Estimates, from a fitted model

ML-estimated Debye characteristic temperature [K]:
YFe2B2C: 550
C11b HfPd2: 240
Ho3Ge4Rh4: 310
Y9Zn3MoPt3: 230
YbRh1.52Ni0.48Si2: 330
P6_3/mmc NiOs2: 440
BaAsAl: 280
YNiPO: 370
H4N5: 290
Na1.23Ga0.014Al0.98Si0.77: 350
Ta2C0.9357H0.0493: 420
K4Hf2Ge3O12: 420
Zn2CrSO7: 410
Zr0.268Ti0.798Mn0.7005Al0.2335: 420
Mn3CoC4: 650
C2/c Mo4Gd2Rh3Au3: 250
I-43m Sn8H5: 170
BaDyFeCaO5: 410
W3Ge: 410
HfNiN: 410
P4/mmm Pr2NbSi2C: 370
AlPb2: 130
KI0.85Hg0.15: 120
SrSbPd: 220
NaNi2As2: 260
LaSi2Ag: 370
SrMn8As6: 290
Zr5SiO2: 390
Pt0.9Fe0.1: 250
SrMnCoSb2: 220
Cs4SiSb6: 130
LuHgAu4: 160